Properties predicted by machine learning for known or invented materials:

Formula, Theory, Remark, Work of interfacial separation [J/m2]
"RuSe2(100)/ZrY(100) [Pm-3m] interface, lattice match 2", ML-r²SCAN+rVV10, this method failed a lab check, 3.46
LiNbO3(11-20)/NiB(010) interface, ML-r²SCAN+rVV10, this method failed a lab check, 1.10